* AuBr(001) [P4_2/ncm] with a Tb(0001) [P6_3/mmc] overlayer, fit 2: ML-r²SCAN+rVV10 with HSE06 band edges (remark: this method failed a lab check; 4f levels left out) electron barrier 1.64 eV
* Se [Pnnm], (111) surface: ML-r²SCAN+rVV10 surface energy 0.19 J/m2
* amorphous La–Si–Sr–O (17.8 at.% La, 15.5 at.% Si, 4.5 at.% Sr and 62.2 at.% O): ML-HSE06 (remark: a learned potential made the glass) predicted gap with tail states 5.50 eV
* TiH2(101) [I4/mmm]/InNbO4(010) [P2/c]: ML-r²SCAN+rVV10 (remark: this method failed a lab check) work of separation 1.44 J/m²
* AlHfVO6 [Cm]: ML-HSE06 predicted band gap 3.48 eV
* W31FeTaMgHf3 [P-3m1]: ML-r²SCAN formation energy 0.01 eV/atom
* amorphous Sr–Al–Hf–Ti–O (12.1 at.% Sr, 10.2 at.% Al, 9.4 at.% Hf, 7.4 at.% Ti and 60.9 at.% O): ML-r²SCAN+rVV10 (remark: a learned potential made the glass) formation energy -3.43 eV/atom
* Sr3SeF3 [R-3]: ML-r²SCAN formation energy -3.29 eV/atom
* Zn2GaAlO4 (zinc gallium aluminum oxide) [P-3m1], Mg_Ga, at the allowed chemical potentials that minimize its formation energy: ML-r²SCAN with HSE06 band edges (remark: further charges may be stable) formation energy with Fermi level in mid gap 0.07 eV
* PtSr2GeO6 [Fm-3m]: ML-r²SCAN hole mass 2.15 m_e
* Au(001) on BaF2(111) (fluorite structure): ML-r²SCAN+rVV10 (remark: this method failed a lab check) work of separation 0.46 J/m²
* Li2MgO2 (lithium magnesium oxide) [P6_3/mmc], (10-10) facet: ML-r²SCAN ionization potential 3.99 eV
* KScO2 (potassium scandium oxide) [P6_3/mmc]: ML-HSE06 formation energy -2.88 eV/atom
* amorphous Hf–Zn–O (32.7 at.% Hf, 1 at.% Zn and 66.3 at.% O): ML-r²SCAN (remark: a learned potential made the glass) static dielectric constant 19.2
* CuIn2F8 [C2/m], at 300 K: ML-r²SCAN+U isotopically pure lattice thermal conductivity 3.12 W/(m K)
* Ti4Ni2O (titanium nickel oxide) [R3m]: ML-r²SCAN shear modulus 79 GPa